Ga5Al3 [P4/mmm], (110) surface; ML-r2SCAN; workfunction: 4.2 eV
Nb5Sb4 on GaAs(001); ML-r2SCAN with HSE06 band edges (remark: this method failed a lab check); ΦBn: 0.7 eV
Ag₂CdGeS₄ [Pna2₁], silver interstitial migration, ion charge: 1, path: the easiest; ML-HSE06 on a learned potential's paths; diffusion energy barrier: 0.2 eV
RuPtTe₄ [P2₁/c]; ML-r2SCAN; shear modulus: 61 GPa
Pt₄TeSe₄ [P3̄m1]; ML-HSE06; predicted bandgap energy: 0.0 eV
CaPdAlGe₂ [I4̄m2], (112) facet; ML-r2SCAN; surface energy γ: 0.9 J m-2
amorphous Hf77La23 oxynitride with 44% N; ML-r2SCAN+rVV10 (remark: a learned potential made the glass); density: 9.0 g/cm^3
UY₆C₆ [R3̄]; ML-r2SCAN; bulk elastic modulus: 105 GPa
ZrNiIrAl [F4̄3m]; ML-r2SCAN; heat of formation: -0.8 eV per atom
RhNiP [P-62m], (11-21) surface; an ML model of the study of adsorption in HSE06 (starting from r2SCAN's structures); adsorption energy E_ads of CO calculated with the HSE06 hybrid functional: -2.0 eV
AlV2Si4N9 [P3m1]; ML-r2SCAN; heat of formation: -1.3 eV per atom
Mg₃InAl [Pnma]; ML-r2SCAN; shear modulus: 20 GPa
Mg₂GeO₄ [P4₁22]; ML-r2SCAN; low-frequency dielectric constant: 8
Nb₅Ge₃(211)/calcium chromate (100) Schottky contact; ML-r2SCAN+rVV10 with HSE06 band edges (remark: this method failed a lab check); ΦBn: 0.2 eV
amorphous SiO2/HfO2 with an oxide layer of 50% Al and 50% Na; ML-r2SCAN (remark: a learned potential made the glass; this method failed a lab check; the HfO2 is largely crystalline); threshold-voltage change (ΔVTH): -0.85 V
amorphous Si59B33Sr8 oxide; ML-r2SCAN+rVV10 (remark: a learned potential made the glass); per-atom formation energy: -2.9 eV per atom
non-crystalline Ta₂O₅-La₂O₃-TiO₂-Al₂O₃ (33.3 mol% TiO₂, 20 mol% La₂O₃ and 10.8 mol% Al₂O₃, balance Ta₂O₅); ML-r2SCAN with HSE06's shift (remark: a learned potential made the glass; this method failed a lab check); predicted Tauc-plot optical bandgap: 4.5 eV
HfTiNi2Sn2 [Pm]; ML-HSE06; predicted bandgap energy: 0.6 eV
non-crystalline HfO₂-ZrO₂-MgO (25 mol% ZrO₂ and 10 mol% MgO, balance HfO₂); ML-r2SCAN+rVV10 (remark: a learned potential made the glass); E: 146 GPa
AcBiO₂Te [I4mm], bismuth vacancy hopping, ion charge: 3, path: the easiest; ML-HSE06 on a learned potential's paths; diffusion energy barrier: 2.2 eV
RuIr2(NH3)10Cl10 [C2/m]; ML-r2SCAN+rVV10; hole eff. mass: 15 m_0
K₇BaY₂B₁₅O₃₀ [R32], (101̄4) facet; ML-r2SCAN; E_vac − E_VBM: 4.9 eV
Al₀.₇₅In₀.₂₅N/In₀.₁₈₇₅Al₀.₄₃₇₅Ga₀.₃₇₅N heterostructure, (0001) orientation, at the in-plane lattice constant of Cd₀.₀₆₂₅Zn₀.₉₃₇₅O; ML-HSE06 + spin-orbit coupling (remark: this method failed a lab check); conduction band step from In₀.₂₅Al₀.₇₅N to In₀.₁₈₇₅Al₀.₄₃₇₅Ga₀.₃₇₅N: -0.2 eV
CuSn₂ [P4/mmm], (001) facet; ML-r2SCAN; E_ads(H) from r2SCAN: 0.5 eV